Estimated by a model fitted to DFT

[ML-estimated r2SCAN+rVV10] cubic ScAl3 (100) on top of cubic TiCoSb (110) (remark: this method failed a lab check: work of separation): work of separation = 2.59 J m⁻²